Estimates for ideal, clean interfaces

{"compound": "Pm-3m Cu3Au(111) on Fddd TiGe2(010)", "method": "estimated r2SCAN+rVV10", "work of separation [J/m²]": 2.33}
{"compound": "cubic ZnS (110) covered by rutile-type CoF2 (100)", "method": "estimated r2SCAN+rVV10", "work of separation [J/m²]": 0.51}